Surrogate-model predictions

Cmcm NiB(111) on I4/mmm Y2BiO2(101); ML-predicted r2SCAN+rVV10; work of separation per unit area 1.55 J/m²
NiAl(110) on top of MnP-type PdSi(011); ML-predicted r2SCAN+rVV10 (remark: this method has passed no lab check, and failed one on pairs that react); interface separation energy 2.49 J/m²
Pm-3m ScPd3(110) on I4/mcm Co2B(211); ML-predicted r2SCAN+rVV10; work of separation per unit area 3.4 J/m²
Cmc21 WP2(010) on Pm-3m ZrRu(111); ML-predicted r2SCAN+rVV10; work of separation per unit area 3.54 J/m²
tetragonal TlAlF₄(001) covered by fcc Pt(100); ML-predicted r2SCAN+rVV10 (remark: this method failed a lab check: work of separation); work of separation per unit area 0.71 J/m²
tetragonal NbAs(103) covered by AlB2-type YSi₂(112̄0); ML-predicted r2SCAN+rVV10; work of separation per unit area 1.6 J/m²
B2 YAg(111) covered by hexagonal Ni₃N(101̄1); ML-predicted r2SCAN+rVV10; work of separation per unit area 4.03 J/m²
cubic K₂SnCl₆(100) covered by monoclinic Ag₂ZnSiO₄(010); ML-predicted r2SCAN+rVV10; work of separation per unit area 0.4 J/m²